# Surrogate-model predictions for real and hypothetical materials (not simulated directly)

[ML-r²SCAN+rVV10] Ba2HgN2 [Cmc21], (130) surface: ionization potential = 2.6 eV
[ML-r²SCAN] (021)-oriented monoclinic scandium titanium oxide Sc₂Ti₄O₁₁ surface [C2/m]: ionization potential = 7.3 eV
[ML-r²SCAN+D4] (0001)-oriented rhombohedral scandium chloride Sc₇Cl₁₂ surface [R3]: ionization potential = 4.1 eV
[ML-r²SCAN] (101)-oriented orthorhombic rubidium copper tin telluride RbCuSnTe₂ surface [Pnma]: ionization potential = 3.4 eV
[ML-r²SCAN] (100)-oriented orthorhombic calcium nickel oxide CaNi₂O₄ surface [Pbcm]: ionization potential = 3.2 eV
[ML-r²SCAN] (110)-oriented cubic KRaAlMoO₆ surface [F4̄3m]: ionization potential = 5.8 eV
[ML-r²SCAN+rVV10] (110)-oriented chalcopyrite CdSiP₂ surface: ionization potential = 5.8 eV
[ML-r²SCAN] (101̄2)-oriented hexagonal ScBO₃ surface [P6₃22]: ionization potential = 6.8 eV
[ML-r²SCAN+rVV10] (110)-oriented monoclinic silver cadmium aluminum sulfide AgCdAlS₃ surface [Cm]: ionization potential = 6.1 eV
[ML-r²SCAN] (100)-oriented tetragonal manganese cobalt oxide Mn₃CoO₄ surface [I4/mmm]: ionization potential = 3.6 eV
[ML-r²SCAN] (11̄3)-oriented triclinic Mg₁₅V₃As₂O₂₅ surface [P1]: ionization potential = 3.7 eV
[ML-r²SCAN] (101̄)-oriented monoclinic bismuth scandium vanadium oxide Bi₇ScV₂₄O₇₂ surface [C2]: ionization potential = 7.8 eV